Wherever a method is named below, the value is a machine-learned estimate of what it would give, not a calculation or measurement. Some random noise has been added.

The ML-estimated hybrid DFT (HSE06) prediction for the binding energy (positive if they attract) (between neutral defects) of a sodium–palladium defect pair (Na_i–Pd_i) in gallium arsenide is about 0.9 eV.
Applied to Ru (0001) bonded to BiOCl (001) (matlockite type) with magnesium at a coverage of 0.50 ML in between (remark: this method failed a lab check: a work of adhesion's change between two substrates), ML-estimated r²SCAN+rVV10 gives the impurity-modified work of separation as 1.11 J/m^2.
The ML-estimated DFT (r2SCAN) value of the bulk-to-interface segregation energy for a single carbon interstitial placed at the YRh2-on-Si (100) interface (remark: an idealized interface) is about -2.6 eV.
With ML-estimated hybrid DFT (HSE06), the E_bind for neutral pair from neutral constituents (> 0 is attractive) for In on Si's site next to Pt on Si's site in diamond cubic Si (Fd-3m) is 0.9 eV.
In the case of Mg (0001) on TiC (001) (rock salt type) with 8.8e14 atoms/cm² of fluorine between them (remark: not checked against measurements), the relaxed work of separation (impurity left on the energetically preferred surface) from ML-estimated DFT (r2SCAN) is 1.50 J/m^2.
